Estimated by a model fitted to DFT

Calculations on tetragonal Zr3GeO8(101) on foordite SnNb2O6(100) with ML-estimated r2SCAN+rVV10 yield a work of separation of 1.23 J/m². Calculations on R3m GeTe(11-20) on F-43m NbRuSb(110) with ML-estimated r2SCAN+rVV10 yield a work of separation of 2.1 J/m².